Machine-learning estimates, not calculations

When Ge on Si's site next to interstitial Mn in 4H-SiC (P63mc) is calculated with surrogate HSE06 hybrid DFT, the complex binding energy for Ge_Si[0] + Mn_i[+2] -> (Ge_Si–Mn_i)[+2] (positive if bound) is -0.05 eV.

When a Cu–N defect pair (Cu_Hf–N_i) in monoclinic hafnium dioxide (No. 14) is calculated with ML-HSE06 hybrid DFT, the complex binding energy for n-type limit, EF = Ec (positive if bound) is -1.06 eV.